## Li7In3Te5P2 (Imm2)
ML-r2SCAN+rVV10, quasi-harmonic to first order results
mean linear thermal expansion coefficient at room temperature from r2SCAN: 13.6 10⁻⁶/K

## Se2TlTm (#166)
ML-r2SCAN+rVV10 results
average electron effective mass: 0.76 m0

## Nb (columbium), isolated Mn solute atom
ML-DFT (r2SCAN) results
heat of solution ΔH_sol from the pure element: 0.19 eV

## O14Sc4SnZr3 (#20)
ML-hybrid DFT (HSE06) results
static εr: 33.1

## AgPd2Se3(0001) (#164)
an ML model of the study of adsorption in HSE06 (starting from r2SCAN+rVV10's structures) results
HSE06-calculated oxygen adsorption energy ΔE_O: 2.61 eV

## FeS2(100) with a CaS(100) overlayer
ML-r2SCAN+rVV10 with HSE06 band edges results
valence-band edge of the film above that of the substrate: 0.04 eV

## HfC on top of c-BN(110)
ML-r2SCAN with HSE06 band edges results
remark: this method failed a lab check
φBn: 3.17 eV

## TiCoGe (Pnma), Co migration by the interstitial mechanism, path: the easiest
ML-r2SCAN on a learned potential's paths results
migration energy: 0.99 eV

## In0.125Ga0.875As0.75Sb0.25–AlP heterointerface, strained to GaSb (001)
ML-HSE06 with spin–orbit coupling results
remark: this method failed a lab check
valence-band edge of the first layer above that of the second layer: 0.79 eV

## AlCs8Ga7O16 (#7)
ML-DFT (r2SCAN) results
shear modulus μ: 25.2 GPa

## AuCa2Te (#63), paired Au-on-Ca and Ca-on-Au antisites, charge: 0
ML-DFT (r2SCAN) results
formation energy of a close antisite pair: 2.70 eV

## C12H12O4 (#12)
ML-hybrid DFT (HSE06) results
estimated energy band gap: 4.02 eV